Formula & Space group & System & Theory & Lattice thermal conductivity at a grain size of 100 nm [W/mK] \\
\hline
Lu$_{2}$FeGaO$_{6}$ & R3, no. 146 & at 300 K & ML-r2SCAN+U & 3.69 \\
Ba2CoNbO6 & I4/mmm & at 300 K & ML-r2SCAN+U & 4.6 \\
LuIn$_{4}$Si$_{2}$Te$_{3}$ & I$\bar{4}$2d, no. 122 & at 300 K & ML-r2SCAN+rVV10 & 1.25 \\
TlAgMgHgS4 & I-4 & at 300 K & ML-r²SCAN & 0.53 \\
Mg$_{4}$ZrN$_{4}$ & P$\bar{1}$, no. 2 & at 300 K & ML-r²SCAN & 4.6 \\
Ca2PbTiO6 & P21/c & at 300 K & ML-r²SCAN & 2.87 \\
NdMnO$_{3}$ & Pnma, no. 62 & at 300 K & ML-r2SCAN+U & 4.16 \\
Mn(IO$_{3}$)$_{2}$ & P2$_{1}$, no. 4 & at 300 K & ML-r²SCAN & 1.44 \\
Ca$_{4}$ZrN$_{4}$ & P$\bar{4}$n2, no. 118 & at 300 K & ML-r²SCAN & 3.53 \\
BaNb2O6 & P-31m & at 300 K & ML-r²SCAN & 2.10 \\
Bi$_{6}$TeO$_{12}$ & R$\bar{3}$, no. 148 & at 300 K & ML-r²SCAN & 1.83 \\
Au$_{3}$NbSe$_{2}$S$_{2}$ & Cmm2, no. 35 & at 300 K & ML-r²SCAN & 0.88 \\
ordered Zn$_{0.5}$Hg$_{0.5}$P$_{2}$ & P3$_{2}$21, no. 154 & at 300 K & ML-r²SCAN & 1.30 \\
MnF$_{4}$ & P2$_{1}$/c, no. 14 & at 300 K & ML-r2SCAN+U+rVV10 & 1.89 \\
CdP$_{2}$SeS$_{3}$ & P1, no. 1 & at 300 K & ML-r²SCAN & 1.15 \\
BaCa3Si3GeTe4O24 & P-1 & at 300 K & ML-r²SCAN & 2.46 \\
ordered LiBSe$_{0.5}$S$_{1.5}$ & C2, no. 5 & at 300 K & ML-r²SCAN & 5.8 \\
Sm$_{6}$TeO$_{12}$ & R$\bar{3}$, no. 148 & at 300 K & ML-r²SCAN & 3.55 \\
La$_{2}$Zr$_{2}$O$_{5}$S$_{2}$ & I4/mmm, no. 139 & at 300 K & ML-r²SCAN & 4.9 \\
MnSiSe3 & C2/m & at 300 K & ML-r²SCAN & 1.91 \\
ordered Ba$_{0.25}$Ca$_{0.75}$Se & P4/mmm, no. 123 & at 300 K & ML-r2SCAN+rVV10 & 3.03 \\
MnAlSiSnO6 & #7 & T = 300 K & ML-r2SCAN+U & 2.85 \\
Ba$_{7}$Si(BO$_{3}$)$_{6}$ & Cm, no. 8 & at 300 K & ML-r²SCAN & 0.82 \\
Mg$_{2}$ScInSe$_{5}$ & R3, no. 146 & at 300 K & ML-r²SCAN & 2.03 \\
In$_{2}$Fe$_{4}$Mo$_{3}$W$_{2}$O$_{22}$ & P2$_{1}$/c, no. 14 & at 300 K & ML-r2SCAN+U & 1.38 \\
ordered Sr$_{1.5}$Ca$_{0.5}$ZnSb$_{1.5}$P$_{0.5}$ & Cmc2$_{1}$, no. 36 & at 300 K & ML-r2SCAN+rVV10 & 1.33 \\
Sr$_{4}$Hf$_{4}$O$_{11}$ & P1, no. 1 & at 300 K & ML-r²SCAN & 1.89 \\
NiF$_{4}$ & P2$_{1}$/c, no. 14 & at 300 K & ML-r2SCAN+U+rVV10 & 2.69 \\
Ba$_{7}$SnSO$_{21}$ & P$\bar{4}$2m, no. 111 & at 300 K & ML-r2SCAN+rVV10 & 0.93 \\
MnAs$_{3}$O$_{6}$ & Cmmm, no. 65 & at 300 K & ML-r2SCAN+U & 1.91 \\
YAgSe$_{2}$ & P3m1, no. 156 & at 300 K & ML-r2SCAN+rVV10 & 0.77 \\
MgAl$_{2}$Si$_{3}$O$_{10}$ & P$\bar{1}$, no. 2 & at 300 K & ML-r²SCAN & 5.2 \\